{"formula": "Hf6O6N", "sg": "Fd-3m", "xc": "ML-r²SCAN", "mean linear thermal expansion at 300 K [ppm/K]": 6.7}